Q: What is the ML-estimated lattice constant c of KCaGa3N4 (I41/a, tetragonal)?
A: 0.949 nm.